Output of a DFT surrogate.

Calculations on a (0001)-oriented Li1 N4 Zr5 surface (space group No. 166) with ML-DFT (r2SCAN) yield an electron work function of 3.17 eV.
Calculations on the (110) surface of RaBiO3 (space group Pm-3m) with ML-DFT-PBEsol yield an electron work function of 4.80 eV.